Crystal, Space group, Case, Functional, Valence band maximum below the vacuum level [eV]
hexagonal InN3Sb3As, P6_3mc, (10-10) face, ML-DFT (r2SCAN), 4.57